Answer: the room-temperature ML-estimated thermal conductivity k of In₀.₀₆Ga₀.₉₄As is 26 W/(m K).

For the model, SCl4 gets an ML-estimated thermal conductivity of 1.2 W/(m K).

In what follows, the ML-estimated thermal conductivity of BaZn2Cd9As2P6 is taken as 0.83 W m⁻¹ K⁻¹.

MgHg₂Te₃ displays an ML-estimated total thermal conductivity of 0.72 W/(m K).

The ML-estimated coefficient of thermal conductivity of Sr3As2 is roughly 0.49 W/mK.

Answer: the room-temperature ML-estimated thermal conductivity of Ca2Tl2O5 is 7.2 W/(m K).

C2/m KLi3O2 | ML-estimated heat conductivity | 3.85 W/(m K)

Recall that the ML-estimated total thermal conductivity of Gd2.66Sc1.34S6 is 0.019 W/(cm K).

The ML-estimated thermal conductivity of Sr₀.₀₀₂Yb₀.₀₁₈MgSiN₂O₀.₀₃ is 19 W/mK.